Rough figures, taken from calculations and perturbed at random.

Approximate r2SCAN (VASP, relaxed) predicts the shift in the Schottky barrier for electrons for the Al-on-Si defect in atomic layer 4 (site 8, next to 4 Si atoms) of the Si/amorphous Ti₀.₅₀Si₀.₅₀ junction, wide sample 7 to be about 0.4 eV.
For Al on Hf's site next to Al on Hf's site in HfO2 (Pca21), approximate hybrid DFT (HSE06) gives the metastable ε(-/2-) − E_v as 1.62 eV.
For monoclinic ZnWO₄ (110) with a monoclinic Hf₂Te (100) overlayer (remark: this method failed a lab check: a barrier's change between two metals on one substrate), approximate r2SCAN+rVV10 with HSE06 band edges gives the n-type SBH as about 0.73 eV.
We consider substitutional Sb adjacent to substitutional Se (Sb_Si–Se_Si) in diamond cubic Si, for which the approximate hybrid DFT (HSE06) E_c − ε(2+/+) is 1.23 eV.
For the shift in the Schottky barrier for electrons for a substitutional arsenic impurity at the amorphous-Ti₀.₅₀Si₀.₅₀-on-Si contact (sample 17, atomic plane 2, Si site 4, first shell of 3 Ti and 3 Si), the approximate HSE06 + spin-orbit coupling value is about -0.07 eV.
With the approximate hybrid DFT (HSE06) functional, the ε(+/0) − E_v for substitutional O (O_C) in cubic C (Fd3̄m, cubic) works out to about 2.02 eV.
Approximate hybrid DFT (HSE06) | a Hf-on-Ga substitution adjacent to the Ga vacancy (Hf_Ga–V_Ga) in monoclinic Ga₂O₃ (remark: Hf_Ga–v_Ga can rearrange into a lower defect; v_Ga can rearrange into a lower defect) | E_b (neutral defects, energy released on pairing) | about 4.12 eV
Property: segregation energy per defect; system: a Σ3(112) grain boundary in W with O in hole 1; approximate DFT (r2SCAN) value: -1.33 eV.
Question: For a Ga-on-Hf substitution adjacent to a Sr-on-Hf substitution (Ga_Hf–Sr_Hf) in monoclinic ordered Hf₀.₅Zr₀.₅O₂ (Pc, monoclinic, modeled as an ordered alloy) (remark: the host may rearrange around Ga_Hf–Sr_Hf(0)), what is the E_b (neutral defects, energy released on pairing) in approximate hybrid DFT (HSE06)? Answer: about 0.84 eV.
In the approximate hybrid DFT (HSE06) description of Ge on Ga's site next to a vacancy of N in wurtzite GaN (P63mc), the E_c − ε(+/0) is 0.05 eV.
Using approximate hybrid DFT (HSE06), we find that the metastable ε(2-/3-) − E_v for a Sr-on-Hf substitution adjacent to a Sr-on-Hf substitution (Sr_Hf–Sr_Hf) in ferroelectric orthorhombic HfO₂ is about 1.85 eV.
Approximate DFT (r2SCAN) | substitutional Se on the As or P site at the In₀.₅Ga₀.₅P/GaAs(001) heterointerface (incorporated dose: 1.56x10^14 at/cm2) | relative energy (P site in bulk-like In₀.₅Ga₀.₅P vs. main interface site) | -0.04 eV
System: B in place of Ge or Si at the interface of Si0.5Ge0.5 on Si(110) (1.19×10¹⁴ per cm²) (remark: the alloy is an ordered stand-in); functional: approximate DFT (r2SCAN); relative energy (Si site in bulk-like Si₀.₅Ge₀.₅ vs. main interface site): about -0.1 eV.
